Machine-learned estimates follow: all values approximate what the named method would give, and none is a calculation or measurement. Some random noise has been added.

For interstitial zirconium at the interface that SiGe(110) forms with Ir (fcc) (remark: an idealized interface), the segregation energy (final minus initial energy as the dopant leaves the semiconductor interior for the best interface site) expected from ML-estimated DFT-r2SCAN is about -3.20 eV.
In this work, the interface segregation energy (lowest-energy interface site minus semiconductor bulk site) for the N_Si substitutional defect at the boundary between Si(100) and a film of ScGe (remark: an idealized interface) at the ML-estimated DFT-r2SCAN level is -3.4 eV.
Turning to zinc substituting for Ge at the boundary between Ge(110) and a film of AuGa (relaxed from COD 9008926) (remark: an idealized interface), the ML-estimated DFT-r2SCAN bulk-to-interface segregation energy amounts to -0.1 eV.
Estimated bulk-to-interface segregation energy for the tantalum interstitial at the interface that SiGe(110) forms with W (bcc) (remark: an idealized interface) (ML-estimated DFT-r2SCAN): about -3.01 eV.
For reference, the ML-estimated DFT-r2SCAN dopant segregation energy (positive if the dopant prefers the semiconductor interior to every interface site) for Er on Si(100) with one carbon atom in an interstitial position at the interface (remark: an idealized interface) is -3.19 eV.
Within ML-estimated DFT-r2SCAN, the interface segregation energy (lowest-energy interface site minus semiconductor bulk site) for the TiAl/Si(100) interface with a single aluminum interstitial (remark: an idealized interface) comes to -2.4 eV.
With exchange and correlation described by ML-estimated DFT-r2SCAN, the segregation energy (energy change on moving the dopant from inside the semiconductor to its most stable interface site) for an interstitial nitrogen atom at the interface of Bi on Ge(111) (remark: an idealized interface) is -0.3 eV.
If ML-estimated DFT-r2SCAN is used for an extra aluminum atom between lattice sites at the interface that Si(110) forms with Ga (α-gallium) (remark: an idealized interface), the resulting interfacial segregation energy (energy at the preferred interface site, taking the semiconductor interior as zero) is -2.49 eV.
